Machine-learning estimates, not calculations

Formula  Symmetry  System  Method  Remark  Result
α-quartz silicon(IV) oxide  No. 154  defect pair of a B substitutional on Si and a Ga substitutional on O  ML-estimated HSE  shallow levels aren't counted  (4+/2+) charge transition level below the CBM 7.23 eV
rutile tin(IV) oxide  -  Ti_{i} diffusion, doubly positive  ML-estimated r²SCAN  -  migration barrier 1.4 eV
corundum (aluminum(III) oxide)  -  defect pair of a C substitutional on Al and a Mo substitutional on Al  ML-estimated HSE  -  complex binding energy (> 0 is attractive) for neutral defects 1.63 eV
monoclinic zirconium(IV) oxide  -  defect pair of a Fe substitutional on Zr and a Fe interstitial defect  ML-HSE  shallow levels aren't counted  (3+/2+) charge transition level above the VBM 0.43 eV
4H-SiC  P63mc  Be on C's site next to interstitial Ni  surrogate HSE  -  complex binding energy (> 0 is attractive) for Be_{C}^1+ + Ni_{i}^1+ -> (Be_{C}-Ni_{i})^2+ 1.81 eV
β-Ga2O3  C2/m  S on O's site next to Y on Ga's site  ML-HSE  -  complex binding energy (> 0 is attractive) for Fermi level at the host's own trapped hole's level 0.05 eV
rutile germanium(IV) oxide  -  defect pair of an Al substitutional on Ge and a S substitutional on O  surrogate HSE  -  complex binding energy (> 0 is attractive) for EF at midgap -0.03 eV
GaSb  F-43m  Au migration by the interstitial mechanism, zinc-blende, charge +1  ML-r²SCAN  -  migration barrier 0.32 eV
cuprite red copper oxide  -  N_{i} diffusion, singly negative  ML-predicted HSE  -  migration barrier 1.06 eV
Si2N2O  Cmc21  C on N's site next to interstitial Fe  estimated HSE  -  complex binding energy (> 0 is attractive) for C_{N}^1- + Fe_{i}^0 -> (C_{N}-Fe_{i})^1- 0.38 eV
monoclinic hafnium(IV) oxide  -  defect pair of a Be substitutional on Hf and an In substitutional on Hf  surrogate HSE  shallow levels aren't counted  (1+/0) charge transition level above the VBM 0.64 eV
zinc monoxide (ZnO)  -  Zn-vacancy-assisted migration of Zn-site Si, doubly negative  ML-estimated r²SCAN  -  migration barrier 2.03 eV
gallium mononitride (GaN)  -  defect pair of a Si substitutional on N and a Li interstitial defect  ML-estimated HSE  -  complex binding energy (> 0 is attractive) for Si_{N}^0 + Li_{i}^1+ -> (Si_{N}-Li_{i})^1+ 0.33 eV
cubic zinc monosulfide  -  defect pair of a Ge substitutional on Zn and a H interstitial defect  ML-estimated HSE  shallow levels aren't counted  (3+/1+) charge transition level above the VBM 0.75 eV
C-type yttrium sesquioxide  -  defect pair of a Zr substitutional on Y and an Y self-interstitial  surrogate HSE  shallow levels aren't counted  (1+/0) charge transition level above the VBM 5 eV
zinc telluride (ZnTe)  -  defect pair of an O substitutional on Te and the Te vacancy  ML-predicted HSE  -  complex binding energy (> 0 is attractive) for EF at the VBM 0.28 eV
molybdenite (moly disulfide)  No. 194  defect pair of a Re substitutional on Mo and an Y substitutional on Mo  ML-predicted HSE  -  complex binding energy (> 0 is attractive) for EF at the VBM 0.53 eV
aluminium nitride (AlN)  -  defect pair of a S substitutional on N and a Ta substitutional on Al  estimated HSE  -  complex binding energy (> 0 is attractive) for S_{N}^1+ + Ta_{Al}^1+ -> (S_{N}-Ta_{Al})^2+ -0.36 eV
elemental silicon (Si)  -  defect pair of substitutional vanadium and a Li interstitial defect  estimated HSE  -  complex binding energy (> 0 is attractive) for vanadium_{Si}^0 + Li_{i}^1+ -> (vanadium_{Si}-Li_{i})^1+ 0.27 eV
bixbyite scandium sesquioxide  -  Sc-vacancy-assisted migration of Sc-site Na, net charge -5  estimated r²SCAN  -  migration barrier 2.35 eV
wurtzite beryllium monoxide  -  Ru_{i} diffusion, net charge 0  ML-HSE  -  migration barrier 1.06 eV
magnesium monoxide (MgO)  -  defect pair of a Fe interstitial defect and a Ni interstitial defect  ML-HSE  shallow levels aren't counted  (3+/2+) charge transition level above the VBM 2.2 eV
germanium (Ge)  -  defect pair of substitutional Sb and a Cu interstitial defect  surrogate HSE  shallow levels aren't counted  (2+/0) charge transition level below the CBM 0.11 eV
zinc-blende boron nitride  -  defect pair of a Cl substitutional on N and an In substitutional on B  ML-predicted HSE  -  complex binding energy (> 0 is attractive) for EF at the CBM 0.97 eV
hafnium zirconate (HfZrO4)  No. 7  defect pair of a B substitutional on Hf and a C interstitial defect, ordered alloy  estimated HSE  -  complex binding energy (> 0 is attractive) for B_{Hf}^1- + C_{i}^2- -> (B_{Hf}-C_{i})^3- 1.19 eV
gallium monophosphide (GaP)  -  defect pair of a Mo substitutional on Ga and a Cu interstitial defect  surrogate HSE  -  complex binding energy (> 0 is attractive) for Mo_{Ga}^1- + Cu_{i}^1+ -> (Mo_{Ga}-Cu_{i})^0 0.88 eV
calcium difluoride (CaF2)  No. 225  defect pair of a C substitutional on F and a Sr substitutional on Ca  ML-predicted HSE  -  complex binding energy (> 0 is attractive) for neutral defects 0.38 eV
2H-tungsten(IV) sulfide  -  defect pair of a Sc substitutional on W and a S self-interstitial  estimated HSE  shallow levels aren't counted  acceptor ionization energy (0/1-) 0.27 eV
hafnium(IV) silicate (HfSiO4)  No. 141  defect pair of a Cl substitutional on O and a F substitutional on O  ML-predicted HSE  -  complex binding energy (> 0 is attractive) for Cl_{O}^1+ + F_{O}^1- -> (Cl_{O}-F_{O})^0 1.01 eV
2H-tungsten(IV) selenide  -  defect pair of a Hf substitutional on W and a Zn substitutional on W  surrogate HSE  -  complex binding energy (> 0 is attractive) for Hf_{W}^2- + Zn_{W}^1- -> (Hf_{W}-Zn_{W})^3- -0.33 eV
bixbyite diindium trioxide  No. 206  defect pair of a Mo substitutional on In and a K interstitial defect  ML-predicted HSE  -  complex binding energy (> 0 is attractive) for Mo_{In}^2+ + K_{i}^1+ -> (Mo_{In}-K_{i})^3+ -0.64 eV
rhombohedral yttrium oxide fluoride  -  Br_{i} diffusion, singly positive  surrogate r²SCAN  -  migration barrier 1.21 eV